Machine-learning estimates, not calculations

crystal, theory, remark, result
ScB2(0001) deposited on Th(111), ML-r²SCAN+rVV10, -, ideal work of separation (W_sep) 4.82 J m⁻²
MoP(0001) deposited on OsSb2(101), ML-r²SCAN+rVV10, this method failed a lab check: work of separation, ideal work of separation (W_sep) 3.53 J m⁻²
Ba2CaWO6(112) deposited on CuAlSe2(101), ML-r²SCAN+rVV10, -, ideal work of separation (W_sep) 0.97 J m⁻²
Fe(110) deposited on c-BN(100), ML-r²SCAN+rVV10, this method failed a lab check: work of separation, ideal work of separation (W_sep) 3.45 J m⁻²
Be(0001) on top of SrF2(111) (fluorite type), ML-r²SCAN+rVV10, this method failed a lab check: a work of adhesion's change between two substrates, separation work 0.46 J m⁻²
CrO2(110) deposited on BeTe(110), ML-r²SCAN+rVV10, this method failed a lab check: work of separation, ideal work of separation (W_sep) 0.96 J m⁻²
CoGe2(201) deposited on Ti3SiC2(0001), ML-r²SCAN+rVV10, -, ideal work of separation (W_sep) 4.5 J m⁻²
Sc(0001) on Y2Si2O7(111) (thortveitite structure), ML-r²SCAN+rVV10, this method failed a lab check: a work of adhesion's change between two substrates, separation work 1.7 J m⁻²